Surrogate-model predictions.

| Formula | Space group | Functional | Remark | Result |
|---|---|---|---|---|
| β-Al1.5Ga0.5O3/β-Ga2O3 on β-AlGaO3(−201) | - | an ML model of a dielectric-dependent hybrid + spin-orbit coupling | this method failed a lab check | band offset CBM(β-Ga2O3) − CBM(β-Al1.5Ga0.5O3) -1.29 eV |
| Lu6Bi2PbSeO12 | P-1 | ML-r²SCAN+rVV10 | - | bulk modulus B_0 90 GPa |
| RhPd2Mg3 (10-13) | P-3m1 | ML-DFT (r2SCAN) | - | work function φ 4.14 eV |
| melt-quenched amorphous Y0.92Sr0.08O0.324N0.757 | - | ML-r²SCAN+rVV10 | a learned potential made the glass | ΔE_form -2.18 eV per atom |